Approximate values: calculated results with some random noise added.

For S on O's site next to Si on Ga's site in beta-Ga2O3 (C2/m), the binding energy (positive if they attract) (between neutral defects) at the approximate HSE06 level of theory is -1.0 eV.
Method: approximate HSE06; property: binding energy (positive if they attract) (between neutral defects); structure: a complex of a P substitutional on Si and a Hf substitutional on Si (PSi–HfSi) in beta-trisilicon tetranitride; value: about 0.76 eV.
For reference, the approximate HSE06 binding energy (positive if they attract) (between neutral defects) for a complex of a Ti substitutional on In and a N substitutional on O (TiIn–NO) in c-diindium trioxide is about 1.31 eV.
Density functional theory with approximate HSE06 puts the binding energy (positive if they attract) (between neutral defects) for a complex of a vacancy on the Zn sublattice and a N substitutional on O (VZn–NO) in indium gallium zinc oxide (P2/m, alloy with ordered site occupancy) (remark: the host may rearrange around N_O–v_Zn(0); N_O–v_Zn can rearrange into a lower defect; the host may rearrange around v_Zn(0)) at about 2.71 eV.
We consider Ga on Ge's site next to In on Ge's site in diamond-cubic Ge (Fd-3m), for which the approximate HSE06 binding energy (positive if they attract) (between neutral defects) is -0.60 eV.
The entry for P on Si's site next to a vacancy of O in HfSiO4 (I41/amd) records the approximate HSE06 binding energy (positive if they attract) (between neutral defects) as 1.61 eV.
For a complex of a Sb substitutional on Sn and a Nb substitutional on Sn (SbSn–NbSn) in tetragonal rutile tin(IV) oxide, we find the approximate HSE06 binding energy (positive if they attract) (between neutral defects) to be about 0.4 eV.
Estimated binding energy (positive if they attract) (between neutral defects) for Ga on Si's site next to P on Si's site in alpha-quartz SiO2 (P3221) (approximate HSE06): about 6.51 eV.
For a complex of a vacancy on the O sublattice and an Y substitutional on Zr (VO–YZr) in monoclinic zirconium(IV) oxide, the binding energy (positive if they attract) (between neutral defects) expected from approximate HSE06 is about 4.02 eV.
With the approximate HSE06 functional, the binding energy (positive if they attract) (between neutral defects) for Sr on Hf's site next to Ta on Hf's site in HfO2 (Pca21) works out to 3.77 eV.
The approximate HSE06 value of the binding energy (positive if they attract) (between neutral defects) for a complex of a vacancy on the B sublattice and a Si substitutional on B (VB–SiB) in boron nitride (F$\bar{4}$3m) is 4.9 eV.
At the approximate HSE06 level, the binding energy (positive if they attract) (between neutral defects) for a complex of a Ta substitutional on Zr and a N substitutional on O (TaZr–NO) in monoclinic zirconium(IV) oxide (P2$_1$/c) is about 3.31 eV.
Evaluating the binding energy (positive if they attract) (between neutral defects) for a complex of a vacancy on the Ga sublattice and an Al substitutional on Ga (VGa–AlGa) in gallium mononitride with approximate HSE06 gives 0.17 eV.
Method: approximate HSE06; property: binding energy (positive if they attract) (between neutral defects); structure: S on Si's site next to Se on Si's site in diamond cubic Si (Fd-3m); value: 2.19 eV.
The approximate HSE06 data give the binding energy (positive if they attract) (between neutral defects) for Al on Zn's site next to interstitial O in InGaZnO4 (P2/m, an ordered alloy) as about 1.35 eV.
With approximate HSE06, the binding energy (positive if they attract) (between neutral defects) for Zn on Ga's site next to a vacancy of N in wurtzite GaN (P63mc) is about 3.57 eV.
In the approximate HSE06 description of a complex of a vacancy on the Sn sublattice and a K substitutional on Sn (VSn–KSn) in alpha-tin(II) oxide, the binding energy (positive if they attract) (between neutral defects) is about 0.0 eV.
We report the approximate HSE06 binding energy (positive if they attract) (between neutral defects) for a complex of an interstitial F atom and a Ga substitutional on Si (F$_{i}$–Ga$_{Si}$) in zinc blende Si$_{0.5}$Ge$_{0.5}$ (alloy with ordered site occupancy) (remark: Ga_Si–F_i(0) can rearrange into a lower defect; Ga_Si–F_i can rearrange into a lower defect; F_i can rearrange into a lower defect) as 0.48 eV.
